Surrogate-model predictions

Formula & Theory & Remark & Work of separation [J/m²] \\
\hline
I41md NbP(001) on P3221 SiO2(01-11) & ML-predicted r²SCAN+rVV10 & this method failed a lab check: work of separation & 2.99 \\
orthorhombic BiF3(101)/orthorhombic YF3(101) stack & ML-predicted r²SCAN+rVV10 & - & 1.29 \\
I4/m Hf5Te4(100) on R-3m Bi2GeTe4(0001) & ML-predicted r²SCAN+rVV10 & this method failed a lab check: work of separation & 0.38 \\
orthorhombic BaGeO3(001)/cubic CsBr(110) stack & ML-predicted r²SCAN+rVV10 & - & 0.38 \\
orthorhombic IrSi(101)/tetragonal CoPt(001) stack & ML-predicted r²SCAN+rVV10 & - & 4.11 \\
cubic CaO(100)/rhombohedral KPrTe2(0001) stack & ML-predicted r²SCAN+rVV10 & - & 0.26 \\
rhombohedral PtCoO2(01-12)/cubic Au(100) stack & ML-predicted r²SCAN+rVV10 & - & 1.74 \\
orthorhombic Ca3SiO(100)/cubic Cu3VS4(110) stack & ML-predicted r²SCAN+rVV10 & - & 1.65 \\
cubic LuPd(110)/orthorhombic MoP2(111) stack & ML-predicted r²SCAN+rVV10 & - & 2.81 \\
Pnma P2O5(100) on Fd-3m ZnCr2O4(110) & ML-predicted r²SCAN+rVV10 & - & 0.86 \\
orthorhombic HfGe2(010)/cubic Ar(111) stack & ML-predicted r²SCAN+rVV10 & this method failed a lab check: work of separation & 0.23 \\
cubic CdSe(110)/cubic RbCl(100) stack & ML-predicted r²SCAN+rVV10 & - & 0.22 \\
cubic TbZn(110)/hexagonal Ti3Al(0001) stack & ML-predicted r²SCAN+rVV10 & - & 2.96 \\
orthorhombic RuB2(110)/hexagonal K3Bi(10-10) stack & ML-predicted r²SCAN+rVV10 & this method failed a lab check: work of separation & 0.85 \\
cubic PrPt2(110)/tetragonal AlInP2(001) [zincblende (100)] stack & ML-predicted r²SCAN+rVV10 & this method failed a lab check: work of separation & 2.28 \\
Ni(111) on MgO(110) (rock salt structure) & ML-predicted r²SCAN+rVV10 & this method failed a lab check: a work of adhesion's change between two substrates & 1.94 \\